Machine-learning estimates, not calculations

ZnTe, migration of the Si_{Zn}–Vac_{Zn} pair, 2- charge state
functional: surrogate r2SCAN meta-GGA
migration barrier: 1.55 eV

beta-Ga₂O₃ (#12), C-B pair (Cᵢ–B_{Ga})
functional: ML-HSE06 hybrid DFT
Eb (positive = bound) for B_{Ga}⁰ + Cᵢ⁰ -> (B_{Ga}–Cᵢ)⁰: 1.2 eV

4H-SiC, Sc-K pair (Sc_{Si}–K_{Si})
functional: surrogate HSE06 hybrid DFT
Eb (positive = bound) for K_{Si}²⁻ + Sc_{Si}⁻ -> (K_{Si}–Sc_{Si})³⁻: -0.38 eV

h-BN (#194), C-P pair (Cᵢ–P_{B})
functional: estimated HSE06 hybrid DFT
remark: shallow levels aren't counted
(+/0) charge transition level above the VBM: 2.47 eV

2H-WSe₂, W-S pair (Wᵢ–S_{Se})
functional: estimated HSE06 hybrid DFT
Eb (positive = bound) for neutral defects: 0.18 eV

GaAs, N-Se pair (Nᵢ–Se_{As})
functional: ML-estimated HSE06 hybrid DFT
Eb (positive = bound) for EF = Ev + Eg/2: 0.66 eV

anatase TiO₂ (#141), Sc-Mg pair (Sc_{Ti}–Mg_{Ti})
functional: estimated HSE06 hybrid DFT
remark: shallow levels aren't counted
(−/3−) charge transition level above the VBM: 1.36 eV

zinc-blende CdTe (F-43m), I on Te's site next to interstitial Cd
functional: ML-predicted HSE06 hybrid DFT
remark: shallow levels aren't counted
(3+/+) charge transition level below the CBM: 0.52 eV

monoclinic HfO₂ (#14), H-Be pair (Hᵢ–Be_{Hf})
functional: estimated HSE06 hybrid DFT
Eb (positive = bound) for neutral defects: 5.19 eV

orthorhombic NiSi (#62), migration of the Ag_{Si}–Vac_{Si} pair
functional: estimated r2SCAN meta-GGA
migration barrier: 1.8 eV

AlAs, Sb diffusing interstitially, 1+ charge state
functional: surrogate r2SCAN meta-GGA
migration barrier: 1.1 eV

monoclinic ZrO₂, Fe-Ca pair (Fe_{Zr}–Ca_{Zr})
functional: ML-estimated HSE06 hybrid DFT
Eb (positive = bound) for EF = Ev + Eg/2: -0.2 eV

cubic diamond (C), Se-Be pair (Se_{C}–Be_{C})
functional: surrogate HSE06 hybrid DFT
Eb (positive = bound) for EF = Ev + Eg/2: 5.32 eV

zinc-blende ZnSe (F-43m), Nb on Zn's site next to interstitial Ni
functional: estimated HSE06 hybrid DFT
remark: shallow levels aren't counted
(0/−) charge transition level above the VBM: 2.26 eV

InP, Zr diffusing interstitially, 2+ charge state
functional: estimated r2SCAN meta-GGA
migration barrier: 1.59 eV

MgO, Cu-Sc pair (Cuᵢ–Sc_{Mg})
functional: surrogate HSE06 hybrid DFT
Eb (positive = bound) for Sc_{Mg}⁺ + Cuᵢ⁺ -> (Sc_{Mg}–Cuᵢ)²⁺: -0.32 eV